Output of a DFT surrogate for known or invented materials:

- Cs3TeO3F3 (C2): ML-r2SCAN electron band mass 0.75 m_e
- orthorhombic tantalum gallium carbide TaGaC (Cmce): ML-r2SCAN formation energy per atom -0.38 eV atom⁻¹